These calculated values have been blurred a little, so none is exact

approximate HSE06 gives a single Sc atom replacing Hf directly beside Y on the Hf sublattice in monoclinic HfO2 a thermodynamic 0/-2 level above the valence band of 1.14 eV.